# ML estimates (not first-principles results)

ML-r2SCAN meta-GGA gives the tetragonal SnAl2MgAs4(102) surface [I-42m] a VBM depth below vacuum of 5.4 eV.

ML-r²SCAN+rVV10 predicts that the (11-20) surface of SrScRhS4 [R3m] has a VBM depth below vacuum of 4.9 eV.

ML-r2SCAN meta-GGA gives the trigonal AsIr3S6(0001) surface [P-31c] a VBM depth below vacuum of 5.1 eV.

ML-r²SCAN+rVV10 gives the monoclinic NbCoTlSe3(001) surface [P2_1/m] a VBM depth below vacuum of 4.4 eV.